Ba3 Ca1 N6 P2 (space group P-3m1) by ML-DFT-HSE06 => electronic contribution to the dielectric constant 4.38